Note: every value here is a machine-learned estimate of the named method's result; none was calculated or measured. Some random noise has been added.

Modelling Se_O-Au_i in rutile TiO2 (P42/mnm, tetragonal) with ML-predicted HSE06, one finds that the binding energy of the complex for neutral pair from neutral constituents (isolated defects minus complex) is about 0.5 eV.
What does ML-predicted HSE06 give for the binding energy of the complex (neutral defects, isolated defects minus complex) of Cr on Si's site next to La on N's site in Si2N2O (Cmc21)? 3.0 eV.
Within the ML-predicted HSE06 approximation, the association energy (positive = bound) for neutral defects for As on O's site next to Cl on O's site in hexagonal La2O3 (P-3m1) takes the value 2.09 eV.
Method: ML-predicted r2SCAN; property: relaxed separation work (lower of the values for leaving the impurity on the film or on the substrate); structure: the Ru(0001)/RuO2(110) stack with 5.1e14 aluminum atoms per square centimetre between the layers (remark: not checked against measurements); value: 0.95 J/m².
As for the Znᵢ-Pdᵢ associate in cubic CaF₂, the binding energy Eb (neutral pair from neutral constituents, positive if bound) with ML-predicted HSE06 comes out at 1.06 eV.
The value we adopt for the ML-predicted HSE06 binding energy (positive if they attract) (between neutral defects) of a vacancy of P next to Re on In's site in zinc-blende InP (F-43m) is -0.1 eV.
For aluminum at an interstitial site at an interface site in the Cu/Si(110) stack (remark: an idealized interface), the segregation energy (dopant energy at the best interface site minus that inside the semiconductor) at the ML-predicted r2SCAN level of theory is about -2.7 eV.
For the Eb (positive = bound) for neutral pair from neutral constituents of the V_Si–Fe_Si pair in silicon-I, ML-predicted HSE06 yields 2.2 eV.
Entry for substitutional C on the O site adjacent to substitutional C on the O site in sinoite (N₂OSi₂): ML-predicted HSE06 binding energy of the complex for neutral defects (positive = bound) = 3.6 eV.
With exchange and correlation described by ML-predicted HSE06, the interstitial binding energy (relative to the existing neutral cluster and a distant neutral interstitial, positive if bound) for an interstitial iron atom added to the P3V cluster in Si is 3.3 eV.
[ML-predicted HSE06] The E_bind (energy cost of separating the pair) for neutral pair from neutral constituents for the Zr-S pair (Zr_{i}–S_{i}) in sinoite (Si2N2O) is about 5.5 eV.
